Surrogate-model predictions

* SiC [F-43m], Ti on Si moving with a neighbouring V_Si in charge state -1, 3C: estimated r2SCAN migration barrier 4.19 eV
* cubic Y2O3 [Ia-3], nearest-neighbour configuration of Zn occupying one Y site and the Fe_Y substitutional defect: surrogate HSE06 reaction energy gain for Fe_Y(+1) + Zn_Y(0) → Fe_Y–Zn_Y(+1) 0.68 eV
* monoclinic ZrO2, Sr substituting for Zr next to W in place of one Zr atom: estimated HSE06 (remark: shallow levels aren't counted) thermodynamic charge transition level (+3/+2) from the valence band 0.27 eV
* MgO, Cu in interstitial configuration carrying total charge 0, rock-salt: surrogate r2SCAN migration energy 0.44 eV
* cubic Sc2O3 [Ia-3], N on O's site next to interstitial Cl: ML-predicted HSE06 fixed-charge binding energy for N_O(-1) + Cl_i(-1) → N_O–Cl_i(-2) 0.05 eV
* wurtzite GaN, C on the N sublattice next to one Ti atom in place of a host Ga atom: ML-estimated HSE06 binding energy evaluated at the valence band's top -0.26 eV
* α-Al2O3, first-neighbour pair formed by substitutional Li on the Al site and C at a site normally held by Al: surrogate HSE06 (remark: shallow levels aren't counted) thermodynamic charge transition level (+1/0) from the valence band 1.21 eV
* hafnon, HfSiO4, Ga on Hf's site next to Y on Hf's site: surrogate HSE06 (remark: shallow levels aren't counted) ε(0/-1) measured down from the conduction band edge 6.42 eV
* germanium, complex of a single Li interstitial and substitutional Zn on the Ge site at nearest-neighbour separation: ML-estimated HSE06 binding energy of the neutral pair 1.46 eV
* β-Ga2O3, Ba on the Ga site next to substitutional Mn on the Ga sublattice: ML-estimated HSE06 energy lowering upon pairing, Ba_Ga(-1) + Mn_Ga(+1) → Ba_Ga–Mn_Ga(0) 0.69 eV
* Hf0.5Zr0.5O2 in hafnia's polar orthorhombic form, with Hf and Zr in alternate (001) planes, Li_Hf-V_Hf complex: estimated HSE06 neutral-state association energy 1.46 eV
* 2H-AlN, C at a N site next to an Al atom at an interstitial site: ML-predicted HSE06 binding energy (positive if they attract) (C_N(-1) + Al_i(+1) → C_N–Al_i(0)) 1.49 eV
* fluorite CaF2, As on interstitial sites with charge -1: ML-r2SCAN migration barrier 0.72 eV
* InGaZnO4 [P2/m], W_In-W_In pair, an ordered alloy: estimated HSE06 binding energy (positive if they attract) (W_In(+1) + W_In(+2) → W_In–W_In(+3)) -0.22 eV
* quartz-type GeO2, single Te atom replacing O as a nearest neighbour of As at a site normally held by Ge: estimated HSE06 (remark: shallow levels aren't counted) +3/+2 level, VBM-referenced 0.59 eV
* quartz (SiO2) [P3221], Se on the O sublattice with Hf on the Si sublattice as its nearest neighbour: ML-HSE06 binding energy (attraction positive) for Hf_Si(-1) + Se_O(0) + e⁻ → Hf_Si–Se_O(-2) 1.17 eV
* Cu2O, interstitially diffusing N [0], cuprite: ML-estimated r2SCAN migration energy 0.93 eV
* monoclinic HfO2, extra, interstitial manganese atom beside a Cu_i interstitial: estimated HSE06 (remark: shallow levels aren't counted) transition level above valence band (+5/+4) 1.49 eV
* zinc-blende GaSb [F-43m], zinc replacing a gallium atom next to a Mn_i interstitial: ML-predicted HSE06 (remark: shallow levels aren't counted) thermodynamic 0/-1 level above the valence band 0.73 eV
* rock-salt TaC, As(C) diffusing via V(C): estimated r2SCAN migration barrier 3.9 eV
* ZB GaAs, Cd on the Ga sublattice with the Li_i defect as its nearest neighbour: estimated HSE06 binding energy (positive if they attract) (Fermi level at the conduction band's bottom) 0.42 eV
* C [Fd-3m], interstitial As atom with charge +1, diamond-cubic: ML-r2SCAN rate-limiting migration barrier 4.01 eV
* CuAu-I ordered InGaAs2, copper interstitial paired with a hydrogen atom at an interstitial site, an ordered alloy: ML-estimated HSE06 neutral binding energy 0.02 eV
* CoSi2 [Fm-3m], Sn migration by the vacancy mechanism, fluorite-type, on Si's site, paired with a vacancy of Si: ML-predicted r2SCAN migration enthalpy 2.15 eV